| Formula | Symmetry | System | Method | Remark | Formation energy for EF in the middle of the band gap [eV] |
|---|---|---|---|---|---|
| BiScO3 | C2/c | Al on Sc's site, in the growth that favours it most | ML-r²SCAN with HSE06 band edges | further charges may be stable | 0.39 |
| orthorhombic BaHfWO6 | P2_12_12_1, no. 19 | Mg-on-W substitution, at the allowed chemical potentials that minimize its formation energy | ML-r²SCAN+rVV10 with HSE06 band edges | further charges may be stable | 2.98 |